1. LaTiTe3Cl3O20 (P6_3/m, no. 176): ML-r2SCAN meta-GGA G-modulus 23 GPa
2. ordered InAs0.5P0.5(11-20) (R3m, no. 160): ML-r2SCAN+rVV10 valence band maximum below the vacuum level 5.2 eV
3. glassy La0.68Si0.25Sc0.07O1.142N0.322: an ML model of a learned potential specific mass 5.4 g/cm^3
4. glassy Y0.54Si0.46O1.436N0.196: ML-r2SCAN+rVV10 (remark: a learned potential made the glass) tensile modulus 105 GPa